{"formula": "amorphous SiO2/HfO2 with an oxide layer of 75% Bi and 25% Ag", "xc": "ML-DFT (r2SCAN)", "remark": "a learned potential made the glass; this method failed a lab check; the HfO2 is largely crystalline", "Vth shift [V]": -0.84}
{"formula": "Cs3Al5O9", "sg": "R-3m", "xc": "ML-hybrid DFT (HSE06)", "high-frequency dielectric constant ε∞": 2.8}
{"formula": "Pt(110)/ML PbI2 junction", "xc": "ML-r²SCAN+rVV10", "unrelaxed work of separation W_sep [J/m²]": 1.4}
{"formula": "magnesium metasilicate", "sg": "P6_3/mmc", "xc": "ML-hybrid DFT (HSE06)", "predicted electronic band gap [eV]": 5.4}
{"formula": "Ba4Mg3Cd3Si2Te14", "sg": "I-42d", "case": "Ni on the Mg site", "xc": "ML-r²SCAN+rVV10 with HSE06 band edges", "remark": "further charges may be stable", "ε(-1/0) − Ev [eV]": 1.1}
{"formula": "Ni7Al12", "sg": "P-1", "xc": "ML-DFT (r2SCAN)", "intraband plasma frequency [eV]": 4.1}
{"formula": "Ga2InSn", "sg": "P4/mmm", "xc": "ML-DFT (r2SCAN)", "predicted electronic band gap [eV]": 0.0}
{"formula": "amorphous In2Ti2O7 on 4H-SiC", "xc": "ML-r²SCAN with hybrid band edges", "remark": "a learned potential made the glass; this method failed a lab check", "CBM of In2Ti2O7 relative to 4H-SiC [eV]": -0.8}
{"formula": "Zr4AlC2Bi", "sg": "I-42m", "xc": "ML-DFT (r2SCAN)", "room-temperature resistivity [μΩ-cm]": 33}
{"formula": "SmSrF", "sg": "C2/m", "xc": "ML-DFT (r2SCAN)", "formation energy [eV per atom]": -2.0}
{"formula": "monolayer MoS2 on Cu(100)", "xc": "ML-r²SCAN+rVV10 with HSE06 band edges", "remark": "this method failed a lab check", "n-type Schottky barrier height [eV]": 0.6}
{"formula": "K2MgGeTe4", "sg": "I-42m", "xc": "ML-DFT (r2SCAN)", "rigidity modulus [GPa]": 12}